Estimated by a model fitted to DFT

Formula & Symmetry & System & Theory & Result \\
\hline
Si-I & - & Fe(i)–N(i) complex & ML-estimated HSE06 hybrid DFT & pair binding energy (energy released on pairing) for (Fe(i)–N(i))⁺¹ from Fe(i)⁺¹ + N(i)⁰ 1.27 eV \\
4H-SiC & - & Cl(C)–Ti(Si) complex & ML-HSE06 hybrid DFT & pair binding energy (energy released on pairing) for (Cl(C)–Ti(Si))⁻¹ from Cl(C)⁻¹ + Ti(Si)⁰ 1.51 eV \\
wurtzite GaN & P63mc & B on Ga's site next to interstitial Ni & ML-HSE06 hybrid DFT & pair binding energy (energy released on pairing) for neutral pair from neutral constituents 0.75 eV \\
θ-Al2O3 & - & Lu(Al)–Se(O) complex & ML-HSE06 hybrid DFT & pair binding energy (energy released on pairing) for (Lu(Al)–Se(O))⁺¹ from Lu(Al)⁰ + Se(O)⁺¹ 0.28 eV \\
orthorhombic HfO2 & Pca2_1 & Al(Hf)–Lu(Hf) complex & ML-HSE06 hybrid DFT & pair binding energy (energy released on pairing) for n-type limit, EF = Ec -0.04 eV \\
monoclinic Ga2O3 & - & Mg(Ga)–Nb(Ga) complex & estimated HSE06 hybrid DFT & pair binding energy (energy released on pairing) for (Mg(Ga)–Nb(Ga))⁰ from Mg(Ga)⁻¹ + Nb(Ga)⁺¹ 0.52 eV \\
α-quartz SiO2 & - & O(Si)–Se(O) complex & ML-estimated HSE06 hybrid DFT & pair binding energy (energy released on pairing) for (O(Si)–Se(O))⁻¹ from O(Si)⁻¹ + Se(O)⁰ 2.96 eV \\